About these data: all values are estimated by a machine-learned model of the named method and are neither calculated nor measured. Some random noise has been added.

ML-HSE06 | Cr occupying one Ge site next to a substitutional Zr atom in Ge (remark: all defects neutral) | pair binding energy | 1.3 eV
Our ML-HSE06 estimate of the neutral-pair binding energy (positive when the pair is more stable than its separate neutral parts) for La at a site normally held by Ga in the first coordination shell of the Sb-on-Ga substitution in Ga2O3 (C2/m) is 0.1 eV.
Using ML-HSE06, we find that the total binding energy (neutral cluster relative to all its separate neutral parts, positive if bound) for the B2BeV complex in silicon is 2.7 eV.
For the SeIn3V complex in silicon, ML-HSE06 gives the total binding energy (neutral cluster relative to all its separate neutral parts, positive if bound) as 7.6 eV.
ML-HSE06 puts the neutral-interstitial binding energy for the Sb4V complex in Ge (Fd-3m) with the Ta interstitial attached at 1.8 eV.
For In(101)/corundum-type Al2O3(0001) with N at 1.17 monolayer coverage between film and substrate (remark: not checked against measurements), ML-r2SCAN gives the relaxed work of separation (cost per unit area of detaching the film, with the impurity on the more favourable face) as 0.8 J/m2.
In the case of a layer of Rh(111) on a substrate of SiO2(111) (α-cristobalite structure) with F at 0.12 monolayer coverage sandwiched between them (remark: not checked against measurements), the separation energy per unit area (after relaxation, impurity kept on the side that minimizes the energy) from ML-r2SCAN is about 0.47 J/m2.
Density functional theory with ML-HSE06 puts the trapping energy (energy released when the neutral cluster binds one more neutral interstitial) for the defect in Ge made by adding an extra Fe atom between lattice sites to a single ZnV defect at 3.04 eV.
The value we adopt for the ML-r2SCAN segregation energy per dopant atom of the Yb3Si5/SiGe(001) heterointerface hosting substitutional Bi on the Si site (remark: an idealized interface) is -1.3 eV.
ML-HSE06 predicts the complex binding energy (sum of the two neutral formation energies minus that of the neutral pair) for N occupying one Si site adjacent to O at a site normally held by Si in SiGe (F-43m) to be about 1.09 eV.
For the segregation energy per dopant atom for one Cl atom in an interstitial position at the plane of contact between TiPdGe (relaxed from COD 8102974) and Si(001) (remark: an idealized interface), the ML-r2SCAN value is -3.3 eV.
The ML-HSE06 prediction for the pair binding strength (energy by which the neutral pair lies below its separate neutral constituents) of the nearest-neighbour pair of the vanadium interstitial and interstitial Ag in germanium is 0.89 eV.
Going by ML-r2SCAN, the best-site segregation energy (interface minus semiconductor interior) for Ag at an interstitial site at the TiPt8/Si(110) interface (remark: an idealized interface) should be -2.1 eV.
